Machine-learning estimates, not calculations

At the estimated HSE level, a vacancy of Mg next to interstitial Ni in MgO (Fm-3m) shows a pair binding energy (> 0 is attractive) for V_Mg^0 + Ni_i^3+ → (V_Mg-Ni_i)^3+ of 2.8 eV.
At the surrogate HSE level, the Cu_Sc–Cr_i center in cubic scandium oxide (Ia-3, no. 206) shows a pair binding energy (> 0 is attractive) for Cu_Sc^- + Cr_i^+ → (Cu_Sc-Cr_i)^0 of 2.28 eV.